Surrogate-model predictions for possibly hypothetical materials (not simulated directly).

With ML-r2SCAN, we obtain for the TiC–β-Ga2O3(100) interface an interfacial energy γ of -1.89 J/m2.

With ML-r2SCAN+rVV10, we obtain for the (001) facet of Y2C2Sn in #12 a specific surface energy of 0.90 J/m2.

Calculations on a two-layer VOF3 slab with ML-r2SCAN+rVV10 (remark: this method failed a lab check) yield a reversible work of separation per unit interface area of 0.230 J/m2.

Calculations on the (0001) facet of TmCuO2 in #156 (from the bulk band edges) with ML-HSE06 (remark: 4f levels left out) yield an ionization potential of 5.43 eV.

With ML-r2SCAN, we obtain for Li4Au8Ge in C2/m an unscreened plasma frequency of 5.05 eV.

With ML-r2SCAN with HSE06 band edges, we obtain for N replacing O (N_O) in ScVO4 in #88 (remark: further charges may be stable) a trap level E_t − E_v (+/0) of 1.86 eV.

With ML-r2SCAN+rVV10 with HSE06 band edges, we obtain for F-43m LiZnN(110) on Pa-3 RuTe2(110) a VBO (LiZnN relative to RuTe2) of 0.16 eV.

With ML-r2SCAN+rVV10, we obtain for GdLiSn2Se4 in #10 a predicted bandgap of 0.79 eV.

Calculations on In/Y site exchange in Y3In in #194 (charge: 0) with ML-r2SCAN yield a formation energy of a close antisite pair of 1.62 eV.

Calculations on La2Mo2O7 in I41/a with ML-r2SCAN+U (remark: without LO-TO splitting) yield a highest optical phonon frequency at Γ of 681 1/cm.

Calculations on Y2TaO6 in #15 with ML-r2SCAN+U, with HSE06's ε∞ yield an ε_s of 18.6.

Calculations on the TiS3(001)/ZnO(11-20) interface with ML-r2SCAN+rVV10 with HSE06 band edges yield a VBO (TiS3 relative to ZnO) of 0.57 eV.

With ML-r2SCAN, we obtain for BRhMg in #12 a ΔH_f of -0.43 eV atom⁻¹.

With ML-r2SCAN+rVV10, we obtain for P21/c ZnAs2(100) on Fm-3m MgO(100) (remark: this method failed a lab check) a work of separation (WoS) of 0.43 J/m2.

Calculations on non-crystalline germanium silicon oxide (Si/(Ge+Si) = 0.4) with ML-r2SCAN+rVV10 (remark: a learned potential made the glass) yield a density of 3.08 g cm⁻³.

Calculations on Ti3InN(111) on an Ag2BaSnSe4(010) substrate with ML-r2SCAN+rVV10 with HSE06 band edges (remark: this method failed a lab check) yield a φ_Bn of 0.65 eV.

With ML-r2SCAN with HSE06 band edges, we obtain for Br replacing O (BrO) in Y3ScO6 in #148 (remark: further charges may be stable) a trap level E_t − E_v (+/0) of 5.13 eV.

Calculations on Hf3O3N2 in #63 with ML-DD-RSH-CAM with spin-orbit coupling yield a predicted bandgap of 5.35 eV.

With ML-r2SCAN with HSE06's shift, we obtain for non-crystalline Ge–As–Sb–Se (15 at.% Ge, 10 at.% As, 11 at.% Sb and 64 at.% Se) (remark: a learned potential made the glass; this method failed a lab check) a predicted Tauc bandgap E_g of 1.67 eV.

Calculations on the Al3Sc(111)/BaO-terminated BaZrO3(001) interface with ML-r2SCAN+rVV10 with HSE06 band edges yield a φ_Bn of 0.87 eV.

Calculations on BaAgAl3 in I4mm with ML-r2SCAN yield a bulk modulus B_0 of 56 GPa.

With ML-r2SCAN, we obtain for Cs2LiAgF6 in #225 a CBM effective mass of 6.9 mₑ.

With ML-r2SCAN+rVV10, we obtain for the TiN(100)/TaO2(110) interface (remark: this method failed a lab check) a work of separation (WoS) of 1.49 J/m2.

Calculations on the junction between AlAs and Zn0.875Mg0.125S0.375Se0.625, pseudomorphic on GaAs(110) with ML-HSE06 + SOC (remark: this method failed a lab check) yield a VBO (AlAs relative to Zn0.875Mg0.125S0.375Se0.625) of 0.82 eV.